Estimates, from a fitted model

Columns: ML-estimated mean atomic volume [Å³]; ML-estimated highest phonon frequency ω_max [meV]; ML-estimated Debye temperature [kelvins]; ML-estimated thermal conductivity k [W/(m K)]; ML-estimated shear modulus [GPa]
NaC₇IF₄ is 15.73, 230, 190, 1.61, 5.1
Cr3PH6PbSO14 (R3m) is 9.97, 320, 460, 1.86, 40.0
PbC₅.₆Pt₁.₄I₃ is 25.6, 200, 150, 2.49, 10.8
Sr₇P₄O₁₆Cl₂ is 14.95, 140, 420, 1.67, 38.0
H₄C₅Cl₄O₃ is 14.42, 400, 220, 2.26, 5.1
orthorhombic potassium terbium oxide (K₂TbO₃) (Cmc2₁, no. 36) is 18.14, 73, 300, 2.24, 24.2
HfTe₂Hg₃F₆ is 20.1, 58, 170, 0.79, 16.9
tetragonal Gd₂SiPd₂ (P4/mbm, no. 127) is 20.3, 33, 220, 10.0, 33.1
Sn₂Te₂O₇F₂ is 14.53, 99, 260, 2.16, 23.2
intermetallic Hf₂Y₃ is 28.4, 18, 220, 7.8, 28.2
sodium technetium palladium bromide (NaTc₁₀.₂Pd₁.₈Br₂₅) is 28.0, 40, 130, 0.96, 7.6
LiInSe₂O₆ is 13.69, 110, 310, 2.07, 23.8
NaLiH₄S₂N₂O₆ is 10.73, 330, 370, 1.05, 13.8
cubic barium cerium osmium oxide (Ba₂CeOsO₆) (Fm3̄m, no. 225) is 15.18, 93, 340, 2.51, 55
orthorhombic Nd₂MgB₂O₇ (Pba2, no. 32) is 11.28, 150, 510, 2.58, 67
Er₅Br₉O₂ is 26.4, 51, 160, 1.09, 15.5
rubidium cadmium gold selenide (RbCdAuSe₂) is 29.1, 28, 130, 0.64, 9.9
Ga2Ta2O7Br2 is 15.62, 110, 330, 2.28, 43.1
Er3FeP5Rb3Se19 is 27.8, 54, 170, 0.84, 11.3
Sr₄Cu₃B₃F₅O₉ is 12.07, 170, 400, 2.90, 39.5
cesium hexafluoronickelate(IV) (Cs₂NiF₆) is 19.55, 76, 160, 1.02, 7.1
Cu₂GeS₁.₆₅Se₁.₃₅ is 19.92, 47, 280, 1.50, 27.6
europium aluminum selenide (EuAl₂Se₄) is 26.2, 48, 230, 1.47, 21.1
CsNaLaSbO5 is 16.70, 92, 320, 1.35, 34.6
barium gold phosphide (BaAu₈P₄) is 19.63, 41, 180, 10.1, 24.8
strontium barium vanadium oxide (Sr₀.₉₈Ba₀.₀₂V₃O₇) is 13.65, 130, 360, 3.18, 27.3
Al₂Br₈Cu is 31.3, 56, 120, 0.79, 5.0
Cs3Tl2P3O12 is 16.84, 130, 240, 1.52, 20.0
intermetallic SmGa₇Ag₃ is 17.93, 29, 280, 19.7, 38.7
barium tin mercury selenide (BaSnHgSe₄) is 31.1, 32, 160, 0.52, 14.6
sodium lithium selenide (NaLiSe) is 20.3, 42, 320, 2.86, 20.6
KCuBr₂.₂₆Cl₀.₇₄ is 27.6, 35, 150, 0.67, 7.1